compound	symmetry	system	theory	result
(101) BiIn$_{3}$Te$_{6}$ surface	P2$_{1}$/m	from the bulk band edges	ML-DFT-HSE06	IP 5.00 eV
Mo alloyed with Ir (T = 800 K)	-	-	ML-DFT-r2SCAN	ΔG$_{seg}$ at grain boundaries -1.25 eV
NbPtSi	Pnma	(100) surface	ML-DFT-r2SCAN	E$_{vac}$ − E$_{F}$ 3.50 eV
LiHo5Ni8Sn8S15	R-3m	-	ML-DFT-r2SCAN	enthalpy of formation -1.06 eV per atom